Estimated by a model fitted to DFT

surrogate r²SCAN+rVV10 run on P-6m2 WC(10-10) on Pnma HfSi(001) finished: ideal work of separation = 3.25 J/m²
surrogate r²SCAN+rVV10 run on Cmcm FeAl6(001) on I4/mcm Mo5Si3(110) finished: ideal work of separation = 3.65 J/m²